# ML estimates for possibly hypothetical materials

[ML-r²SCAN+rVV10 with HSE06 band edges] Cd(0001)/GaTe monolayer junction (remark: this method failed a lab check): electron barrier = 0.36 eV
[ML-DFT-r2SCAN] non-crystalline Mg-doped SiO2 (14 cation % Mg) (remark: a learned potential made the glass): formation energy = -2.90 eV/atom
[ML-DFT-r2SCAN] ScSbO2(TeO3)2 in Cmce: formation energy = -1.76 eV per atom
[ML-r²SCAN+rVV10 with HSE06 band edges] I41md NbP(103) on Ama2 Sr2SnS4(100) (remark: this method failed a lab check): electron barrier = 1.51 eV
[ML-r²SCAN+rVV10] amorphous Zr80La20 oxide (remark: a learned potential made the glass): density = 5.67 g/cm³
[ML-r²SCAN on a learned potential's paths] HfZrAuIn in P4mm, Au vacancy migration, path: the easiest: migration barrier = 1.26 eV
[an ML model of the study of adsorption in HSE06 (starting from r²SCAN's structures)] GeB3 in R-3m, (01-12) slab: adsorption energy of O by HSE06 = -0.25 eV
[an ML model of a dielectric-dependent hybrid with spin–orbit coupling] β-Al0.75In0.5Ga0.75O3/β-In0.5Ga1.5O3 on β-Al0.5In0.5GaO3(−201) (remark: this method failed a lab check): hole barrier from the first layer into the second = -0.04 eV